Surrogate-model predictions

Calculations on a film of hexagonal Re (10-11) on cubic LaZn (100) with ML-predicted r2SCAN+rVV10 yield a work of separation of 3.8 J m-2. Calculations on a film of cubic Pb (110) on tetragonal Ni$_2$B (110) with ML-predicted r2SCAN+rVV10 yield a work of separation of 2.9 J m-2. With ML-predicted r2SCAN+rVV10, we obtain for a film of hexagonal SrPd$_5$ (10-10) on orthorhombic AgCd$_2$GaS$_4$ (010) (remark: this method failed a lab check: work of separation) a work of separation of 1.6 J m-2. With ML-predicted r2SCAN+rVV10, we obtain for a film of cubic AlP (110) on cubic SrS (100) a work of separation of 0.4 J m-2. Calculations on a film of cubic HoTl (110) on hexagonal MgMoN$_2$ (0001) with ML-predicted r2SCAN+rVV10 (remark: this method failed a lab check: work of separation) yield a work of separation of 2.5 J m-2. With ML-predicted r2SCAN+rVV10, we obtain for a film of orthorhombic Nb$_2$C (100) on orthorhombic CoGe$_2$ (111) a work of separation of 3 J m-2. With ML-predicted r2SCAN+rVV10, we obtain for a film of cubic Mo$_3$Si (111) on hexagonal TlInS$_2$ (0001) (remark: this method failed a lab check: work of separation) a work of separation of 1 J m-2. With ML-predicted r2SCAN+rVV10, we obtain for a film of cubic LaTe (100) on cubic RbCaF$_3$ (110) (remark: this method failed a lab check: work of separation) a work of separation of 0.9 J m-2. With ML-predicted r2SCAN+rVV10, we obtain for I41/amd Sn(110) on Pm-3m LaSn3(111) a work of separation of 1.2 J m-2. With ML-predicted r2SCAN+rVV10, we obtain for a film of tetragonal Zr$_2$Ni (101) on trigonal Ag$_2$F (10-10) a work of separation of 3.5 J m-2. Calculations on a film of cubic PtSn$_2$ (110) on SiC (110) (F-43m) with ML-predicted r2SCAN+rVV10 (remark: this method failed a lab check: work of separation) yield a work of separation of 2 J m-2. With ML-predicted r2SCAN+rVV10, we obtain for a film of orthorhombic TaB (010) on hexagonal SrAs (10-10) (remark: this method failed a lab check: work of separation) a work of separation of 2.3 J m-2.